A fitted model's guesses (not first-principles results):

formula, space group, case, functional, remark, result
RuTl₂Br₄F₂, C2/m, -, ML-r2SCAN+rVV10, -, predicted band gap 0.53 eV
SnK₂Sb₂Se₆, P3̄, -, ML-r2SCAN+rVV10, -, hole mass 1.50 m_e
Bi₃YLi₆B₄O₁₅, R3̄, -, ML-r2SCAN, -, static permittivity 13.6
Y3NiPd2, P21/m, -, ML-LDA, -, predicted band gap 0.00 eV
junction between Ge and Zn₀.₅Mg₀.₅S₀.₈₇₅Se₀.₁₂₅ on InP(001), -, -, ML-HSE06 + spin-orbit coupling, this method failed a lab check, hole barrier from the first layer into the second 2.17 eV
Bi₂Sr₂Se₅, P3̄m1, -, ML-r2SCAN+rVV10, -, hole mass 0.78 m_e
GaMg₂AgS₄, I4̄2m, calculated at 300 K, ML-r2SCAN, -, isotopically pure lattice thermal conductivity 3.4 W/(m K)
Pd₄ZnCa₃Li₂, I4₁/acd, -, ML-r2SCAN, -, plasma frequency 3.68 eV